Neural-network predictions for materials that may not exist:

We ran ML-r2SCAN on the neutral V_N defect in Ga3Ti8N6 (P-6m2, No. 187) (N-rich limit) and found that its formation energy is 3.3 eV.
We ran ML-r2SCAN on 56SiO2–44ZnO glass (mol%) (remark: a learned potential made the glass) and found that its static dielectric constant is 6.8.